an ML model of the study of a defect (r2SCAN, against HSE06's band edges, with one trapped carrier's self-interaction removed) gives substitutional bromine on the sulfur site in Be3 Ra1 S4 (space group I-42m) (remark: further charges may be stable) an E_form (mid-gap Fermi level, growth conditions favoring the defect) of 0.39 eV.

ML-r2SCAN with HSE06 band edges gives substitutional lithium on the zinc site in S1 Zn1 (space group R3m) (in the growth that favours it most) (remark: further charges may be stable) an energy of defect formation with the Fermi level at the gap centre of -0.21 eV.

an ML model of the study of a defect (r2SCAN, against HSE06's band edges) gives substitutional iron on the copper site in Cu2 Ge1 S3 Te1 Zn1 (space group Cm) (remark: further charges may be stable) an E_form (mid-gap Fermi level, growth conditions favoring the defect) of 0.68 eV.

ML-r2SCAN with HSE06 band edges predicts that a hydrogen interstitial defect in La2 O3 (space group Pnma) (in the growth that favours it most) (remark: further charges may be stable) has an energy of defect formation with the Fermi level at the gap centre of 0.21 eV.